Machine-learning estimates, not calculations

At the ML-r2SCAN+rVV10 level, orthorhombic CoB (210) covered by cubic TiIr3 (110) shows an ideal work of separation of 4.7 J/m².
At the ML-r2SCAN+rVV10 level, C15 YNi2 (111) covered by B2 TiRe (110) shows an ideal work of separation of 3.7 J/m².
At the ML-r2SCAN+rVV10 level, β-FeSi2 (110) covered by tetragonal TiAl (110) (remark: this method failed a lab check: work of separation) shows an ideal work of separation of 3.2 J/m².
According to ML-r2SCAN+rVV10, C15 NdMg2 (111) covered by CsCl-type PrHg (111) has an ideal work of separation of 2 J/m².
According to ML-r2SCAN+rVV10, cubic CeO2 (111) covered by tetragonal AgAuF4 (112) has an ideal work of separation of 0.7 J/m².
At the ML-r2SCAN+rVV10 level, rhombohedral CuRhO2 (10-14) covered by hexagonal Pt2B (0001) (remark: this method failed a lab check: work of separation) shows an ideal work of separation of 1.5 J/m².
At the ML-r2SCAN+rVV10 level, cubic Cu3Au (111) covered by CsCl-type ThTe (111) shows an ideal work of separation of 2.8 J/m².
According to ML-r2SCAN+rVV10, Cmc21 MoP2(111) on P6/mmm VB2(10-11) has an ideal work of separation of 2.7 J/m².